Formula; Space group; System; Functional; Remark; Transition level above valence band (0/-1) [eV]
FeP2; Pnnm; Se on P's site; ML-r2SCAN with HSE06 band edges; further charges may be stable; 1.57
Ga3O3N; R-3m; C on N's site; ML-HSE06 hybrid DFT; further charges may be stable; 1.96
rhombohedral SrZnAsF; R-3m; tellurium atom occupying a fluorine lattice site; ML-r2SCAN with HSE06 band edges; further charges may be stable; 0.20
rhombohedral Y6WO12; R-3; interstitial hydrogen; ML-HSE06 hybrid DFT; further charges may be stable; 3.99
monoclinic Bi4HgSe7; C2/m; selenium vacancy; ML-r2SCAN with HSE06 band edges; further charges may be stable; 0.91
hexagonal Ga2SeS; P-6m2; copper atom occupying a gallium lattice site; ML-HSE06 hybrid DFT; further charges may be stable; 0.33
rhombohedral AgInO2; R-3m; platinum atom occupying an indium lattice site; ML-r2SCAN with HSE06 band edges; further charges may be stable; 1.87
MoSe2; P63/mmc; Al on Mo's site; ML-r2SCAN+rVV10 with HSE06 band edges; further charges may be stable; 0.36
monoclinic SiS2; P2_1/c; fluorine atom occupying a sulfur lattice site; ML-HSE06 hybrid DFT; further charges may be stable; 2.74
Ag2InAlSe4; I-4; Mg on Al's site; ML-r2SCAN+rVV10 with HSE06 band edges; further charges may be stable; 0.09
Tb3CuSiSe7; P63; Co on Cu's site; ML-r2SCAN with HSE06 band edges; "further charges may be stable; 4f levels left out"; 2.20
Ag2Al2S3Se; C2; S vacancy; ML-HSE06 hybrid DFT; further charges may be stable; 2.56